Crystal & Space group & Case & Theory & Remark & Result \\
\hline
Ca3Ga2O5Br2 & Pbca & - & ML-r2SCAN & - & bulk modulus K 57 GPa \\
junction between GaSb and InP0.4375As0.5625 on GaSb(001) & - & - & ML-HSE06 + spin-orbit coupling & this method failed a lab check & conduction band offset (InAs0.5625P0.4375 relative to GaSb) -0.7 eV \\
Rb3Ga12Cu2NiGe4 & Pmmn & - & ML-r2SCAN & - & bulk modulus K 43 GPa \\
NbAg3B6O14 & Cm & Br dopant on an O site & ML-r2SCAN with HSE06 band edges & further charges may be stable & charge-state transition level (+/0) referenced to the VBM 1.4 eV \\
silicon aluminum oxynitride glass (Al/(Si+Al) = 0.3, N/(N+O) = 0.07) & - & - & ML-r2SCAN+rVV10 & a learned potential made the glass & formation energy -2.8 eV per atom \\
Na7BiMg2HgMoO12 & P2 & temperature: 300 & ML-r2SCAN & - & mean κ_lat at 300 K with no phonon–isotope scattering (r2SCAN phonon BTE) 2.3 W/mK \\
silicon strontium titanium oxynitride glass (Sr/(Si+Sr+Ti) = 0.26, Ti/(Si+Sr+Ti) = 0.1, N/(N+O) = 0.06) & - & - & ML-HSE06 & a learned potential made the glass & predicted electronic band gap taking tail states into account 4.1 eV \\
Al0.75La0.25O1.5 glass & - & - & ML-r2SCAN & a learned potential made the glass & zero-frequency dielectric constant 13 \\